formula; functional; remark; material density [g/cc]
amorphous Si59B32Bi9 oxide; ML-r2SCAN+rVV10; a learned potential made the glass; 2.70
amorphous silicon niobium tungsten oxynitride (Nb/(Si+Nb+W) = 0.26, W/(Si+Nb+W) = 0.04, N/(N+O) = 0.33); ML-r2SCAN+rVV10; a learned potential made the glass; 3.51
amorphous Hf0.41Si0.36Zn0.23O1.77; ML-r2SCAN+rVV10; a learned potential made the glass; 6.03
amorphous Te0.52B0.32Sb0.16; ML-r2SCAN+rVV10; a learned potential made the glass; 5.12
amorphous Te0.39Ge0.32Si0.19Ta0.1; ML-r2SCAN+rVV10; a learned potential made the glass; 5.45
amorphous B48As17Te28S7; ML-r2SCAN+rVV10; a learned potential made the glass; 4.60
amorphous Si0.44Mg0.36La0.2O1.54; ML-r2SCAN+rVV10; a learned potential made the glass; 3.70
amorphous Sb52Te43Se5; ML-r2SCAN+rVV10; a learned potential made the glass; 5.91
amorphous Zr0.46B0.26Ge0.17W0.11; ML-DFT-r2SCAN; a learned potential made the glass; 7.59
amorphous Hf57Ti28Zr15 oxide; ML-r2SCAN+rVV10; a learned potential made the glass; 7.45
amorphous Si74Zr23Al3 oxide; ML-r2SCAN+rVV10; a learned potential made the glass; 2.85
amorphous Pb67B28Zr5 oxide; ML-r2SCAN+rVV10; a learned potential made the glass; 7.13
amorphous Se0.41Si0.38Te0.21; ML-r2SCAN+rVV10; a learned potential made the glass; 3.62
amorphous Se0.66Si0.27S0.07; ML-r2SCAN+rVV10; a learned potential made the glass; 3.32
amorphous Co0.66Te0.23Ge0.11; ML-r2SCAN+rVV10; a learned potential made the glass; 7.70
amorphous Ge0.71Bi0.29O1.86; ML-r2SCAN+rVV10; a learned potential made the glass; 5.45
amorphous Si54Ba27Al10Co9 oxynitride with 20% N; ML-r2SCAN+rVV10; a learned potential made the glass; 3.78
amorphous Ga0.84Ba0.16; ML-DFT-r2SCAN; a learned potential made the glass; 5.47
amorphous Zr49Si29Hf17Y5 oxide; ML-r2SCAN+rVV10; a learned potential made the glass; 5.22
amorphous Zr0.43La0.38Si0.19O1.81; ML-r2SCAN+rVV10; a learned potential made the glass; 5.31
amorphous tungsten oxynitride (N/(N+O) = 0.32); ML-r2SCAN+rVV10; a learned potential made the glass; 7.19
melt-quenched amorphous Zn35.8Al11.3O52.8; ML-r2SCAN+rVV10; a learned potential made the glass; 4.82
amorphous Te0.34Mg0.25Ta0.24Ti0.17O1.87; ML-r2SCAN+rVV10; a learned potential made the glass; 5.58
amorphous Zn0.59Al0.32Ga0.09O1.2; ML-r2SCAN+rVV10; a learned potential made the glass; 4.58